These calculated values have been blurred a little, so none is exact.

The short answer is that the approximate r²SCAN (2−/−) double acceptor level above the valence band for a F–Si defect pair ($\mathrm{F_{O}}$–$\mathrm{Si_{Y}}$) in cubic yttrium oxide (Ia-3) is 4.92 eV.
The entry for a Si–H defect pair ($\mathrm{Si_{Ga}}$–$\mathrm{H_{i}}$) in wurtzite gallium nitride records the approximate HSE complex binding energy for neutral defects (positive = bound) as 1.19 eV.
Going by approximate r²SCAN, the dopant energy on the As sublattice deep inside In$_{0.5}$Al$_{0.5}$As, relative to the primary interface site for In$_{0.5}$Al$_{0.5}$As on (001) In$_{0.5}$Ga$_{0.5}$As with Te substitution for As at the interface (1.44×10¹⁴ per cm²) should be 0.3 eV.
Going by approximate HSE, the segregation energy from bulk In$_{0.25}$Ga$_{0.75}$As for magnesium substituted for gallium or indium at the interface between In$_{0.25}$Ga$_{0.75}$As and the GaAs(001) substrate (1.56×10¹⁴ per cm²) should be about 0.02 eV.
Result for Al$_{0.5}$Ga$_{0.5}$As on (001) GaAs with Te substitution for As at the interface (0.78×10¹⁴ per cm²), approximate r²SCAN level, segregation energy from bulk GaAs: 0.0 eV.
Question: For Ba on Hf's site next to Ca on Hf's site in monoclinic HfO2 (P21/c) (remark: the host may rearrange around Ba_Hf–Ca_Hf(0); the host may rearrange around Ba_Hf(0); the host may rearrange around Ca_Hf(0)), what is the complex binding energy for neutral defects (positive = bound) in approximate HSE? Answer: 1.69 eV.
The approximate HSE06 + spin-orbit coupling number for the electron barrier height shift of Si$_{0.5}$Ge$_{0.5}$ contacted by an amorphous Ti$_{0.50}$(Si,Ge)0.50 film containing selenium on germanium site 1 (adjacent to 4 Ti, 2 Ge and 1 Si, sample 22) is 0.1 eV.
The approximate r²SCAN energy of segregation from the silicon interior to the interface for Ga in place of Ge or Si at the interface of Si0.5Ge0.5 on Si(001) (0.84×10¹⁴ per cm²) (remark: the alloy is an ordered stand-in) is about -0.3 eV.
Going by approximate HSE06 (Ansatz, unrelaxed, k points: 2, spin orbit: False), the E$_{seg}$ relative to the bulk for sample 10 of silicon contacted by amorphous Ti$_{0.50}$Si$_{0.50}$ with the Si atom at site 2 of plane 1 (adjacent to 2 Ti and 2 Si) replaced by Sn should be -0.73 eV.
System: a W–Zr defect pair ($\mathrm{W_{Hf}}$–$\mathrm{Zr_{Hf}}$) in monoclinic hafnium oxide; functional: approximate HSE; complex binding energy for neutral defects (positive = bound): about 0.65 eV.
According to approximate r2SCAN+rVV10, the work of separation W$_{sep}$ for the Cu (111)–Mo-ended MoB$_2$ (0001) interface equals 4.16 J/m².
The approximate r2SCAN (VASP, relaxed, k points: 4) data give the electron barrier height shift for the boron dopant replacing silicon at site 1 of plane 1, next to 1 Ti, 1 Ge and 3 Si atoms, at the interface between Si$_{0.5}$Ge$_{0.5}$ and amorphous Ti$_{0.50}$(Si,Ge)0.50 (sample 18) as 0.10 eV.
The entry for Mo in Ag at 850 K records the approximate r²SCAN E$_{seg}$,min as about -0.01 eV.
